Surrogate-model predictions

At the surrogate r²SCAN+rVV10 level, fluorite-type PrH2(111) on top of rhombohedral Bi2Te2Se(0001) (remark: this method failed a lab check: work of separation) shows a W_sep of 0.66 J/m².
According to surrogate r²SCAN+rVV10, face-centered cubic Ag(100) on top of hexagonal TlInS2(0001) (remark: this method failed a lab check: work of separation) has a W_sep of 0.59 J/m².